At the ML-DFT-r2SCAN level, the (11-20) surface plane of Mn4GaC2P (space group P-6m2, hexagonal) shows a WF of 4.2 eV.

At the ML-r²SCAN+rVV10 level, Co2GaSbSe6 (space group Pbam, orthorhombic) shows an estimated E_gap of 0.3 eV.

At the ML-DFT-r2SCAN level, amorphous Si0.69Ca0.22B0.09O1.735 (remark: a learned potential made the glass) shows a static k value of 5.8.

According to ML-r²SCAN+D3, amorphous Te21S79 (remark: a learned potential made the glass) has an energy of formation per atom of 0.1 eV per atom.

At the ML model of a dielectric-dependent hybrid + SOC level, BaTiO3/BaZrO3, coherently strained to (001)-oriented NdScO3 (remark: this method failed a lab check) shows a VBO (first layer relative to the second layer) of 0.7 eV.

According to ML-DFT-r2SCAN, Sr2H3Cl (space group P-3m1) (at 300 K) has an isotope-pure lattice thermal conductivity (LTC) of 2.8 W m-1 K-1.

At the ML-DFT-r2SCAN level, crystalline Ta3Ni on amorphous HfSiO4 with 7 O/nm² between them (remark: a learned potential made the glass; this method failed a lab check) shows an eWF of 4.4 eV.

According to an ML model of a dielectric-dependent hybrid + SOC, SrTiO3/Ba0.5Sr0.5TiO3, coherently strained to (001)-oriented SrTiO3 (remark: this method failed a lab check) has a CBO (second layer relative to the first layer) of -0.1 eV.

At the ML-DFT-r2SCAN level, MgZn9Ge2 (space group Pmm2, orthorhombic) shows an estimated E_gap of 0.0 eV.

At the ML-DFT-r2SCAN level, Sr5Zn4Al (space group P4/mmm, tetragonal) shows a plasma energy ħω_p of 4.5 eV.

At the ML-DFT-r2SCAN level, a dilute O dopant in fcc Rh shows a dissolution energy from the elemental solute of 0.9 eV.

According to ML-DFT-r2SCAN, Al9VO5 (space group I4/mcm, tetragonal) has an estimated E_gap of 0.0 eV.